Output of a DFT surrogate

ML-DFT-r2SCAN predicts that the silicon–magnesium anti-site defect pair in MgRh4Si6 (space group I-42m, no. 121) (charge: 0) has a ΔE for site exchange of a nearby atom pair of 2.3 eV.
ML-DFT-r2SCAN gives the aluminum–platinum anti-site defect pair in AlPt (space group Pm-3m, no. 221) (charge: 0) a ΔE for site exchange of a nearby atom pair of 2.3 eV.
ML-DFT-r2SCAN gives Re and Ge on each other's sites in SrCaRe8Ge4 (space group Pmmm) (charge: 0) a ΔE for site exchange of a nearby atom pair of 2.2 eV.
ML-r2SCAN+rVV10 gives the gallium–indium anti-site defect pair in As2GaIn (space group I-42d, no. 122) (charge: 0) a ΔE for site exchange of a nearby atom pair of 0.1 eV.
ML-DFT-r2SCAN predicts that the hafnium–antimony anti-site defect pair in Hf3O12Sb4 (space group I-43d, no. 220) (charge: 0) has a ΔE for site exchange of a nearby atom pair of 2.7 eV.
ML-r2SCAN+rVV10 predicts that As and S on each other's sites in As16S17 (space group P1) (charge: 0) has a ΔE for site exchange of a nearby atom pair of 1.2 eV.
ML-r2SCAN+rVV10 predicts that the antimony–barium anti-site defect pair in Ba2Ca3Sb4 (space group P2_1/c, no. 14) (charge: 0) has a ΔE for site exchange of a nearby atom pair of 3.7 eV.
ML-DFT-r2SCAN gives the rubidium–neptunium anti-site defect pair in INpO12Rb10 (space group I-4m2, no. 119) (charge: 0) a ΔE for site exchange of a nearby atom pair of 4.3 eV.
ML-DFT-r2SCAN gives the copper–silicon anti-site defect pair in Cu18La12Ni4Ru2Si15 (space group P4mm, no. 99) (charge: 0) a ΔE for site exchange of a nearby atom pair of 0.3 eV.
ML-DFT-r2SCAN gives Ni and Ta on each other's sites in TaNi2 (space group I4/mmm) (charge: 0) a ΔE for site exchange of a nearby atom pair of 2.7 eV.
ML-DFT-r2SCAN predicts that the indium–nickel anti-site defect pair in BiIn6Ni2O3Ti9 (space group P-3m1, no. 164) (charge: 0) has a ΔE for site exchange of a nearby atom pair of 1.8 eV.
ML-r2SCAN+rVV10 predicts that the copper–thallium anti-site defect pair in Cu36Te22Tl7 (space group Fm-3m, no. 225) (charge: 0) has a ΔE for site exchange of a nearby atom pair of 1.8 eV.